Estimates from a network trained on simulations for known or invented materials (not first-principles results):

Within ML-r²SCAN+U and HSE06, CuMgCoO4 (Imma) is found to have an ε∞ of 5.86.
Within ML-HSE06, C7H17Br2MnNO4 (P21) is found to have an ε∞ of 2.48.
Within ML-HSE06, BaTaO2N (P4mm) is found to have an ε∞ of 5.12.
Within ML-r2SCAN, TiSc2Li2S6 (P1) is found to have an ε∞ of 7.82.